Approximate values from a learned model for known or invented materials (not calculations).

Calculations on the Zn₀.₀₆₂₅Cd₀.₉₃₇₅Se/ZnTe heterojunction grown on Zn₀.₃₁₂₅Cd₀.₆₈₇₅S(001) with ML-HSE06 + SOC (remark: this method failed a lab check) yield a conduction band offset (ZnTe relative to Zn₀.₀₆₂₅Cd₀.₉₃₇₅Se) of 1.36 eV.
With ML-r2SCAN+rVV10 with HSE06 band edges, we obtain for the KLuS₂ (101̄4)/cubic ZrO₂ (110) heterointerface a valence band offset (KLuS₂ relative to ZrO₂) of 1.84 eV.